Calculated results with some random noise added

| Crystal | Case | Theory | Remark | ε(0/2−) − E$_{v}$ [eV] |
|---|---|---|---|---|
| monoclinic HfO$_{2}$ | ($\mathrm{La_{Hf}}$–$\mathrm{Sc_{Hf}}$) defect complex | approximate HSE06 hybrid DFT | the host may rearrange around La_Hf–Sc_Hf(0) | 1 |